ML-r2SCAN gives Sr4Zn3F14 (space group No. 189) an electronic permittivity of 2.3.